Rough figures, taken from calculations and perturbed at random

Calculations on interstitial manganese diffusion in SiC (space group P63mc) (4H, charge +1) with approximate HSE06 (remark: The lowest form's or the saddle's largest moves, in the smaller cell and then in HSE06, add up to over 0.8 Å, so HSE06's value is less sure; At the highest saddle the closed shell isn't the lowest electronic state; If the spin changes on the way, to 2 unpaired electrons, the barrier in r2SCAN in the smaller cell could be as low as 3.01 eV; If the spin changes on the way, to 4 unpaired electrons, the barrier in r2SCAN could be as low as 2.41 eV; If the spin changes on the way, to 4 unpaired electrons, the barrier in HSE06 could be as low as 2.28 eV) yield a migration energy (within the (0 0 1) plane) of 3.3 eV. Calculations on the Zr interstitial [+2] in Al2O3 (space group C2/m) (θ-phase) with approximate HSE06 yield a diffusion barrier (along [0 0 1]) of 1.77 eV. Calculations on the 1NN complex of the Ti_Hf substitutional defect with Ba substituting for Hf in m-HfO2 with approximate HSE06 yield a Fermi-level-dependent binding energy at the conduction band's bottom of 0 eV. With approximate HSE06, we obtain for one N atom in place of a host O atom adjacent to Ta at a site normally held by Hf in HfZrO4 (space group Pc) (an ordered alloy) (remark: some electrons of N_O–Ta_Hf(-5) may be the host's own; N_O–Ta_Hf(-5) may not be converged; some electrons of Ta_Hf(-4) may be the host's own) a stabilization energy of the pair in N_O(-1) + Ta_Hf(-4) → N_O–Ta_Hf(-5) of -0.65 eV. With approximate r2SCAN, we obtain for diffusing Li interstitials, q = +1 in Si3N4 (β-phase) a kinetic barrier to long-range diffusion (along [0 0 1]) of 0.11 eV. Calculations on the Hf-on-Zr substitution directly beside a vacancy on the O sublattice in monoclinic ZrO2 (space group P21/c) with approximate HSE06 yield an association energy for Hf_Zr(0) + v_O(0) → Hf_Zr–v_O(0) of -0.06 eV. Calculations on a C atom at an interstitial site beside a C_Si substitution in diamond cubic Si (space group Fd-3m) with approximate HSE06 (remark: at or just beyond a band edge in HSE06) yield a transition level above valence band (+1/0) of -0.47 eV.